{"formula": "CaScTe2Zn2", "sg": "P-3m1", "xc": "ML-r2SCAN", "reflectance at the local minimum of the reflection spectrum [%]": 26.2}
{"formula": "AlZnPd", "sg": "I4mm", "xc": "ML-r2SCAN", "reflectance at the local minimum of the reflection spectrum [%]": 47.1}
{"formula": "Ni6Co11Y2", "sg": "R-3m", "xc": "ML-r2SCAN", "reflectance at the local minimum of the reflection spectrum [%]": 56.8}
{"formula": "SrFeGa", "sg": "C2/m", "xc": "ML-r2SCAN", "reflectance at the local minimum of the reflection spectrum [%]": 42.9}